Values estimated by a neural network for possibly hypothetical materials.

With ML-r2SCAN+rVV10 shifted to the HSE06 gap, we obtain for Sr5Sn3Pb2Se10 (C2/c) a birefringence Δn at long wavelengths of 0.07.
With ML-r2SCAN+rVV10 shifted to the HSE06 gap, we obtain for C₁₂H₁₆Br₄N₂O₆Pt (P1̄, triclinic) a birefringence Δn at long wavelengths of 0.3.
With ML-r2SCAN shifted to the HSE06 gap, we obtain for Rb₂NaPu₃O₁₂ (R3̄m, rhombohedral) a birefringence Δn at long wavelengths of 0.20.
Calculations on H₉C₁₃IN₆O₁₈F₂ (P1̄, triclinic) with ML-r2SCAN+rVV10 shifted to the HSE06 gap yield a birefringence Δn at long wavelengths of 0.4.
Calculations on Fe₂SBr₂ (Pc, monoclinic) with ML-r2SCAN+rVV10 shifted to the HSE06 gap yield a birefringence Δn at long wavelengths of 0.3.
Calculations on Ba₂Sr₄Fe₆Ge₁₂O₃₉ (P1̄, triclinic) with ML-r2SCAN+U shifted to the HSE06 gap yield a birefringence Δn at long wavelengths of 0.04.
With ML-r2SCAN shifted to the HSE06 gap, we obtain for Ag₂MnSiSe₄ (Pma2, orthorhombic) a birefringence Δn at long wavelengths of 0.06.
With ML-r2SCAN shifted to the HSE06 gap, we obtain for Ba₂Mn₄AlCr₄F₂₇ (P1̄, triclinic) a birefringence Δn at long wavelengths of 0.019.